# Values estimated by a neural network

ML-r2SCAN meta-GGA gives BAs(110) with a TiGa$_3$ overlayer an interfacial energy of 1.27 J/m2.
ML-r2SCAN+rVV10 with HSE06 band edges gives Fd-3m Y2Ti2O7(100) on I4/mmm Sr4As2O(101) a valence band offset (film relative to the substrate) of -3.22 eV.
ML-r2SCAN+rVV10 with HSE06 band edges predicts that SnO monolayer contacted by Ta(110) (remark: this method failed a lab check) has an E$_c$ − E$_F$ at the interface of 1.60 eV.
ML-r2SCAN meta-GGA predicts that a neutral vacant Y site (VY) in Ga1 N27 Sc18 Y8 (P3m1) (under yttrium-rich conditions) has a defect formation energy of 7.89 eV.